Source of all values: a machine-learned model estimating the named method's output, not calculations or measurements. Some random noise has been added.

This section concerns a defect pair in diamond with an interstitial O atom next to the Pd interstitial, whose binding energy (drop in energy from two distant neutral defects to one neutral pair) in estimated HSE06 is about 3.24 eV.
Q: What is the estimated HSE06 neutral-state binding energy for Br at a site normally held by O paired with the Ti_i defect at nearest-neighbour distance in rutile TiO2? A: about -1.34 eV.
The estimated HSE06 functional places the defect binding energy (pair and separate parts all uncharged, positive means bound) for substitutional Mn on the Si site in the first coordination shell of the Ge_Si substitutional defect in ZrSiO4 at about 0.89 eV.
In this work, the neutral-pair binding energy (positive when the pair is more stable than its separate neutral parts) for a complex of a single Cr interstitial and the B-on-Ga substitution at nearest-neighbour separation in zinc-blende GaSb at the estimated HSE06 level is 1.1 eV.
Using estimated HSE06, we find that the binding energy (energy released when two neutral defects form a neutral pair) for F substituting for O with the Co interstitial as its nearest neighbour in ZrSiO4 (I41/amd) is 0.2 eV.
Note on the N interstitial and Fe occupying one Ga site in adjacent positions in the crystalline InGaZnO4, with Ga and Zn ordered in rows lattice: pair dissociation energy (energy needed to split the neutral pair into isolated neutral defects) with estimated HSE06 is 2.0 eV.
The estimated HSE06 data give the neutral-state binding energy for a complex of one Ta atom in an interstitial position and a single Hf atom replacing Zr at nearest-neighbour separation in ZrO2 (P21/c) as about 0.6 eV.
According to estimated HSE06, the binding energy for O at a site normally held by S next to Ca occupying one Mo site in bulk 2H-MoS2 (remark: all defects neutral) equals about 0.7 eV.
Based on estimated HSE06, the binding energy (separated minus paired, all defects neutral) for a single Ga vacancy and Se occupying one O site side by side in β-Ga2O3 is estimated at 4.1 eV.
With the estimated HSE06 functional, the neutral-pair binding energy for the Ni-on-B substitution directly beside the Si_B substitutional defect in cubic BN works out to 0.6 eV.
The value we adopt for the estimated HSE06 pair binding strength (energy by which the neutral pair lies below its separate neutral constituents) of a single O interstitial as a nearest neighbour of the Pd interstitial in rock-salt MgO is 3.53 eV.
Based on estimated HSE06, the binding energy (separated minus paired, all defects neutral) for Bi occupying one N site in the first coordination shell of the Mn-on-Ga substitution in wurtzite GaN is estimated at 2.1 eV.
This section concerns interstitial Ni as a nearest neighbour of the vanadium interstitial in GaSb (F-43m), whose neutral-pair binding energy (positive when the pair is more stable than its separate neutral parts) in estimated HSE06 is 1.0 eV.
